# Estimates from a network trained on simulations for known or invented materials (not first-principles results)

[ML-r2SCAN and r2SCAN+rVV10] CsRbTaVN4 (Cmcm): ε∞ = 5.83
[ML-DFT-r2SCAN] GeNbSbO6 (P3): optical dielectric constant calculated with r2SCAN = 4.68
[ML-PBEsol+U] Zn5Sc5O13 (P1): ε∞ = 5.55
[ML-r2SCAN and HSE06] KGdHgO3 (C2/m): ε∞ = 3.60
[ML-DFT-r2SCAN] LiSb3F10 (P63): ε∞ = 2.60
[ML-DFT-HSE06] BaIn2Te2 (R-3m): ε∞ = 9.6
[ML-DFT-r2SCAN] Li3Tm2HfSbN2O6 (C2/c): ε∞ = 4.40
[ML-r2SCANh] ZrVO4 (C2/m): ε∞ = 4.39
[ML-DFT-HSE06] Ca2InGaO5 (Cmc21): ε∞ = 3.63
[ML-DFT-HSE06] Zn3SiPH3O5 (Pmm2): ε∞ = 2.78
[ML-DFT-HSE06] V2Ir18O3F41 (C2/c): ε∞ = 4.04
[ML-DFT-HSE06] GaSnHgF7 (P-1): ε∞ = 2.82